Neural-network predictions for materials that may not exist.

[ML-HSE06] SrO (Fm-3m, No. 225), Ti-on-Sr substitution (Ti_{Sr}) (remark: further charges may be stable): transition level above valence band (+1/0) = 4.09 eV
[ML-r²SCAN] Ba3Ir4Sn4 (I-43m, No. 217): bulk modulus = 94 GPa
[ML-r2SCAN+rVV10 with HSE06 band edges] Ba2ZnN2(110) on top of CdP2(100): valence offset (film less substrate) = -0.08 eV
[ML-DD-RSH-CAM] Sr4Sc4B2Se13 (P-1), interstitial B (remark: further charges may be stable): transition level above valence band (+1/0) = 1.83 eV
[ML-r²SCAN] Ta2OsB2 (P4/mnc), (201) surface: work function = 4.65 eV
[ML-r²SCAN] Cs2IrF8 (Pnma, No. 62): mean electron effective mass = 28 electron masses
[ML-r2SCAN+rVV10] Rb2PaUS6 (Fm-3m), (100) surface, from the bulk band edges: ionization potential = 4.74 eV
[ML-r²SCAN] Ti5VCr4 (P4/mmm, No. 123): estimated band gap = 0.00 eV
[ML-HSE06+SOC] In0.3125Ga0.6875As0.8125Sb0.1875–InGaP (In fraction 0.6875) heterointerface grown on InP(001) (remark: this method failed a lab check): electron barrier from the first layer into the second = 0.29 eV
[ML-r2SCAN with HSE06 band edges] Ti3Au on Si(110) (remark: this method failed a lab check): electron barrier = 0.34 eV
[ML-r2SCAN+rVV10] KTh5Sc3SnTe9 (C2/m, No. 12), neutral vacancy on the Te sublattice (V_{Te}), in the tellurium-rich limit: formation energy = 3.99 eV
[ML-r²SCAN] Si6N (P-31c, No. 163): formation energy = -0.12 eV per atom
[ML-r2SCAN+rVV10] Ge2SiS4 (P2_1/c, No. 14) (remark: without LO-TO splitting): highest zone-center phonon frequency = 558 cm⁻¹
[ML-HSE06+SOC] SiGe (Ge fraction 0.75)–GaAs heterointerface grown on GaAs(001) (remark: this method failed a lab check): hole barrier from the first layer into the second = 0.38 eV
[ML-r2SCAN+rVV10] (B2O3)0.51(Al2O3)0.3(Nb2O5)0.19 glass (remark: a learned potential made the glass): density = 2.88 g/cm³
[ML-r²SCAN] Ag2InGe (Pmc21): resistivity at 300 K = 18.7 μΩ cm
[ML-r2SCAN+rVV10] Cu(111)/ML SnS junction: unrelaxed work of separation = 1.05 J/m²
[ML-r2SCAN with HSE06 band edges] TaIr–AlAs(001) interface (remark: this method failed a lab check): electron barrier = 0.81 eV
[ML-r2SCAN+rVV10] Tl2Sn2Te3 (R-3m, No. 166): hole mass = 0.158 m_e
[ML-r2SCAN+rVV10] amorphous Sb60Mg40 oxide (remark: a learned potential made the glass): formation energy = -2.02 eV/atom
[ML-HSE06+SOC] SiGe (Ge fraction 0.71875)–Si0.6875Ge0.1875Sn0.125 heterointerface grown on Si(110) (remark: this method failed a lab check): electron barrier from the first layer into the second = -0.29 eV
[ML-r2SCAN+rVV10] In3SeBr7 (P3m1, No. 156): formation energy = -0.95 eV per atom
[ML-r²SCAN] Hf4CuSi4 on ZnTe(001): interface energy = 0.79 J/m²
[ML-r2SCAN+rVV10 with HSE06 band edges] SrCaSn(101) on top of AgAlO2(11-20), coincidence cell 2: valence offset (film less substrate) = 2.20 eV
[ML-HSE06+SOC] InAlN (In fraction 0.3125)–AlGaN (Al fraction 0.125) heterointerface grown on CdO(0001) (remark: this method failed a lab check): hole barrier from the first layer into the second = -0.15 eV
[ML-r²SCAN] K2(OH)Br (P2_1/m, No. 11): mean electron effective mass = 0.44 electron masses
[ML-HSE06+SOC] AlGaSb (Al fraction 0.875)–GaAsSb (Sb fraction 0.9375) heterointerface grown on In0.625Al0.375As(001) (remark: this method failed a lab check): electron barrier from the first layer into the second = -0.09 eV
[an ML model of a dielectric-dependent hybrid+SOC] β-AlGaO3–β-Al0.75In0.25GaO3 heterointerface grown on β-Al1.5In0.25Ga0.25O3(010) (remark: this method failed a lab check): hole barrier from the first layer into the second = -0.05 eV
[ML-r2SCAN+rVV10 with HSE06 band edges] Fm-3m Ag(111) on Fd-3m CoCr2O4(110) (remark: this method failed a lab check): electron barrier = 1.89 eV
[ML-r2SCAN+U] ZrTi3O8 (Cmmm, No. 65), neutral vacancy on the O sublattice (V_{O}), in the oxygen-rich limit: formation energy = 5.05 eV
[ML-r2SCAN+rVV10 with HSE06 band edges] I-42m Cu2ZnSiTe4(110) on Fddd RuGa2(001): valence offset (film less substrate) = -0.61 eV
[ML-r2SCAN with HSE06 band edges] NiP–AlN(0001) interface (remark: this method failed a lab check): electron barrier = 2.43 eV